# Properties predicted by machine learning for materials that may not exist (not calculations)

| crystal | space group | system | method | result |
|---|---|---|---|---|
| PtBa2H4 | P2_1/c, no. 14 | neutral Ba monovacancy (V_Ba) | ML-r2SCAN+rVV10 | change of the net moment by a vacancy 0.006 μB |
| Cu2PtCr3 | Pmc2_1, no. 26 | - | ML-DFT (r2SCAN) | interband ε2 (1.25 eV) 35.6 |